Estimates, from a fitted model

For each compound: ML-estimated Debye temperature [K]; ML-estimated highest optical phonon frequency [THz]; ML-estimated room-temperature thermal conductivity [W/(m K)]; ML-estimated bulk modulus [GPa]
ScIrAl0.92B0.08: 320 13.9 16 160
Ba0.42Ni4As5.78Sn6.22: 290 7.08 17 90
GeSb4S7: 230 10.6 1.1 30
F-43m ZnTiNi2As2: 340 8.91 2.6 120
NbCuS2 (R3m, No. 160): 300 12.9 4.3 100
YbCu4O: 280 11.4 26 120
NbAlPt2: 210 8.24 13 210
Na2Pt: 230 6.51 51 40
SmRu4Si4: 420 13.6 11 190
Mo5Ni1.71P1.29: 420 12.9 12 270
Sn0.94Al0.06: 190 5.82 29 50
Hf2Fe12P7: 480 13.9 3.6 190
Zn2GaCuSe4: 270 7.39 4.7 66
NiSb3: 240 6.91 21 90
LiO2F: 410 31.5 2.6 26
Fe2.3Ti0.7O4: 490 20.6 3.5 160
Ce3ZrAs5: 260 7.22 1.9 80
NbP4: 480 15.0 8 110
CEr2Hf4N6: 490 21.1 12 220
HoBiP2S8: 230 16.7 0.9 34
TaSe1.9S0.1: 200 9.48 4.3 48
CoAs2.52S0.4: 430 11.3 11 130
BeCd3Se4: 220 13.9 2.5 61
Y3Si2: 370 9.24 2.5 77
LuOSi: 410 17.1 5.6 120
YIr4Ge4: 270 9.29 4.7 180
MnCuP0.28As0.72: 290 8.87 2.5 80
ZnAlCu2: 330 8.80 120 120
TiSeO: 300 17.4 4.2 51
Rb0.05Na0.95InSe2: 230 6.06 1.3 39
NaGeMg3: 360 8.81 3.6 39
GeZrTe3: 190 7.30 1.1 31